| compound | space group | case | functional | remark | result |
|---|---|---|---|---|---|
| CuZnS2 | P-4m2 | - | ML-DFT (r2SCAN) | - | predicted band gap E_g 0.00 eV |
| Al₂SiO₅(101) with a TiN(001) overlayer | - | - | ML-r2SCAN+rVV10 | this method failed a lab check | interfacial work of separation 0.90 J/m^2 |
| Ta2VO6 | P42/mnm | (001) surface, from the bulk band edges | ML-hybrid DFT (HSE06) | - | valence band maximum below the vacuum level 4.16 eV |
| Sc₇InNi₄O₁₆ | C2, #5 | - | ML-DFT (r2SCAN) | - | α_V/3 at 300 K 6.8 ×10⁻⁶ K⁻¹ |
| HgGaPS | R3m, #160 | P-on-S antisite (P_S) | ML-DD-RSH-CAM | further charges may be stable | transition level ε(0/−) measured from the VBM 0.42 eV |
| ordered SnTe₀.₅Se₀.₅ | P6₃mc, #186 | - | ML-r2SCAN+rVV10 | - | shear modulus G 17.3 GPa |
| Ni2Li | P-62m | (30-32) surface | ML-DFT (r2SCAN) | - | work function Φ 3.69 eV |
| In0.4375Al0.5625As/GaP0.5625Sb0.4375 on In0.375Ga0.625As(001) | - | - | ML-HSE06 + spin-orbit coupling | this method failed a lab check | conduction band offset E_c(second layer) − E_c(first layer) 0.13 eV |